# Machine-learning estimates for known or invented materials (not calculations)

Compound  Symmetry  Functional  Result
GaLiSiO4  P63  ML-r²SCAN  linear birefringence 0.017
Fe3Li5O8  Cmc21  ML-r2SCAN+U  min(E_non-FM) − EFM -46 meV per magnetic atom